Estimated by a model fitted to DFT

| Formula | Symmetry | Case | Method | Result |
|---|---|---|---|---|
| Ga2O3 | C2/m | interstitial vanadium diffusion, β-phase, 1+ charge state | ML-predicted DFT (r2SCAN) | migration barrier 0.71 eV |
| monoclinic ZrO2 | - | In_Zr substitution next to substitutional N on the O sublattice | ML-estimated HSE06 | binding energy of the complex formed via In_Zr(-1) + N_O(+2) → In_Zr–N_O(+1) 0.83 eV |
| Si2N2O | Cmc21 | complex of P at a site normally held by Si and an interstitial Cu atom at nearest-neighbour separation | estimated HSE06 | energy gain upon P_Si(-1) + Cu_i(0) → P_Si–Cu_i(-1) 2.29 eV |
| HfZrO4 | Pc | Al-on-Zr substitution next to the W-on-Zr substitution, an ordered alloy | surrogate HSE06 | binding energy of the -1 complex 0.06 eV |